A fitted model's guesses for possibly hypothetical materials (not simulated directly)

| crystal | functional | remark | unrelaxed Wad [J m-2] |
|---|---|---|---|
| Lu3Ba/Al2O3 | ML-DFT (r2SCAN) | a learned potential made the glass | 3.05 |
| RuTl on amorphous ZrO2 | ML-DFT (r2SCAN) | a learned potential made the glass | 0.29 |
| NbOs/Al2O3 | ML-DFT (r2SCAN) | a learned potential made the glass | 2.68 |
| Mg3Be/ZrO2 | ML-DFT (r2SCAN) | a learned potential made the glass | 2.13 |